Surrogate-model predictions

Formula & Method & Remark & Ideal work of separation [J/m^2] \\
\hline
P21/c MoO2(10-1) on Pm-3m YPt3(111) & ML-predicted r2SCAN+rVV10 & - & 1.87 \\
Rb₂S(110) with a TaRu(101) overlayer & ML-predicted r2SCAN+rVV10 & this method failed a lab check: work of separation & 1.17 \\
LiBr(110) with a Lu₂WO₆(101) overlayer & ML-predicted r2SCAN+rVV10 & - & 1.05 \\
CuSbS₂(001) with a GeSe(100) overlayer & ML-predicted r2SCAN+rVV10 & - & 0.4 \\
LiGa(110) with a HfRu(110) overlayer & ML-predicted r2SCAN+rVV10 & - & 2.88 \\
Ag₂SiS₃(101̄) with a ZrTe(112̄0) overlayer & ML-predicted r2SCAN+rVV10 & this method failed a lab check: work of separation & 0.98 \\
IrF₃(101̄4) with a TaP(103) overlayer & ML-predicted r2SCAN+rVV10 & this method failed a lab check: work of separation & 2.6 \\
Fe₃C(010) with a SrSn(010) overlayer & ML-predicted r2SCAN+rVV10 & - & 1.81 \\
Sn-terminated Zr₂SnC(0001)/Ag(111) interface & ML-predicted r2SCAN+rVV10 & this method has passed no lab check, and failed one on pairs that react & 1.97 \\
hexagonal MoS₂(0001) with an Y₆WO₁₂(112̄0) overlayer & ML-predicted r2SCAN+rVV10 & - & 0.45 \\
Pbcn V2C(010) on P-3m1 Ni2In3(0001) & ML-predicted r2SCAN+rVV10 & - & 2.6 \\
P-3m1 HfTe2(0001) on Pm-3m LaPb3(111) & ML-predicted r2SCAN+rVV10 & - & 0.55 \\
Mo₃Ge(100) with a Ti(0001) overlayer & ML-predicted r2SCAN+rVV10 & - & 5.12 \\
CrGeTe₃(0001) with a MgMoN₂(101̄0) overlayer & ML-predicted r2SCAN+rVV10 & - & 0.94 \\
BaSnO₃(100) with a CoSn₂(101) overlayer & ML-predicted r2SCAN+rVV10 & this method failed a lab check: work of separation & 1.2 \\
rhombohedral MoS₂(0001) with a Ti₂C(111) overlayer & ML-predicted r2SCAN+rVV10 & this method failed a lab check: work of separation & 3.37 \\
NaYS₂(101̄4) with a BeTe(100) overlayer & ML-predicted r2SCAN+rVV10 & - & 0.94 \\
Ni₃N(0001) with a Hf₃Ge₂(111) overlayer & ML-predicted r2SCAN+rVV10 & - & 4.58 \\
Fm-3m PtSn2(111) on P4/nmm PbClF(001) & ML-predicted r2SCAN+rVV10 & this method failed a lab check: work of separation & 0.28 \\
MgH₂(110) with an Al(100) overlayer & ML-predicted r2SCAN+rVV10 & this method failed a lab check: work of separation & 0.67 \\
CaO(100) with a V₃Sb(100) overlayer & ML-predicted r2SCAN+rVV10 & this method failed a lab check: work of separation & 1.77 \\
CaZn₂P₂(0001) with a Mg(101̄0) overlayer & ML-predicted r2SCAN+rVV10 & this method failed a lab check: work of separation & 0.96 \\
NaYS₂(0001) with a BAs(111)A overlayer & ML-predicted r2SCAN+rVV10 & - & 0.34 \\
Sc₂Se₃(001) with a fcc Co(111) overlayer & ML-predicted r2SCAN+rVV10 & this method failed a lab check: work of separation & 1.44 \\